Estimates from a network trained on simulations for materials that may not exist

Compound & Symmetry & Theory & Long-wavelength refractive index \\
\hline
triclinic CsAgCl6 & P-1 & ML-r2SCAN+rVV10 shifted to the HSE06 gap & 2.01 \\
tetragonal KMg4Bi3 & P4/mmm & ML-r2SCAN+rVV10 shifted to the HSE06 gap & 3.23 \\
orthorhombic Cs8Sb2Po & Immm & ML-r2SCAN shifted to the HSE06 gap with spin–orbit coupling & 2.51 \\
monoclinic neodymium tantalate & P21/c & ML-r2SCAN shifted to the HSE06 gap & 2.10 \\
P4H13InN2 & P-1 & ML-r2SCAN+rVV10 shifted to the HSE06 gap & 1.84 \\
triclinic C13H10BrN3O2 & P-1 & ML-r2SCAN+rVV10 shifted to the HSE06 gap & 1.86 \\
orthorhombic CdGa2Cl4 & Cmmm & ML-r2SCAN shifted to the HSE06 gap with spin–orbit coupling & 2.07 \\
Ag3SbS3 & R-3 & ML-r2SCAN+rVV10 shifted to the HSE06 gap & 3.14 \\
trigonal lanthanum oxide & P-3m1 & ML-r2SCAN+U shifted to the HSE06 gap & 2.03 \\
Cs3Sr6Pa3Cu2O17 & P21 & ML-r2SCAN shifted to the HSE06 gap & 1.87 \\
monoclinic RbB21H18 & C2 & ML-r2SCAN shifted to the HSE06 gap & 1.76 \\
Ba8H4BrCl7F4 & P21 & ML-r2SCAN shifted to the HSE06 gap & 1.71 \\
orthorhombic KAuNpO3 & Cmcm & ML-r2SCAN+rVV10 shifted to the HSE06 gap & 2.15 \\
Sc7I6Br6 & Pm & ML-r2SCAN shifted to the HSE06 gap & 2.80 \\
orthorhombic Cs5La10Cu5Se6S9O5 & Cmcm & ML-r2SCAN+rVV10 shifted to the HSE06 gap & 2.39 \\
S4Br2O15 & P21 & ML-r2SCAN+rVV10 shifted to the HSE06 gap & 1.74 \\
monoclinic Ra2Ni(PO4)2 & C2/m & ML-r2SCAN shifted to the HSE06 gap & 1.67 \\
monoclinic C8H6Cl2Ag2N4 & P21/c & ML-r2SCAN+rVV10 shifted to the HSE06 gap & 1.94 \\
Ca2(AsO4)Cl & Imm2 & ML-r2SCAN shifted to the HSE06 gap & 1.72 \\
orthorhombic K2MgGeO4 & Pca21 & ML-r2SCAN+rVV10 shifted to the HSE06 gap & 1.62 \\
TaNbAs2O10 & Amm2 & ML-r2SCAN shifted to the HSE06 gap & 1.91 \\
rhombohedral Y3ErTlP5Se18 & R-3m & ML-r2SCAN shifted to the HSE06 gap with spin–orbit coupling & 2.62 \\
tetragonal LiZnBeAlO4 & I-4 & ML-r2SCAN+rVV10 shifted to the HSE06 gap & 1.72 \\
triclinic Si18H10KLu3O3 & P-1 & ML-r2SCAN+rVV10 shifted to the HSE06 gap & 2.75 \\
monoclinic LaTaVO6 & C2 & ML-r2SCAN+U shifted to the HSE06 gap & 2.08 \\
triclinic C16H26Br4F2O8Pt & P-1 & ML-r2SCAN+rVV10 shifted to the HSE06 gap & 1.75 \\
monoclinic Na3Y(BO3)2 & P21/c & ML-r2SCAN shifted to the HSE06 gap & 1.61 \\
orthorhombic Rb2Pt3Se4 & Ibam & ML-r2SCAN+rVV10 shifted to the HSE06 gap & 2.69 \\
cubic PbHf15O32 & Im-3m & ML-r2SCAN shifted to the HSE06 gap & 2.14 \\
Cs2KZrOF5 & I4mm & ML-r2SCAN shifted to the HSE06 gap & 1.550 \\
monoclinic CsTa(PO4)2 & C2/m & ML-r2SCAN shifted to the HSE06 gap & 1.66 \\
monoclinic Li2P8H16C15O14 & P21/c & ML-r2SCAN+rVV10 shifted to the HSE06 gap & 1.72 \\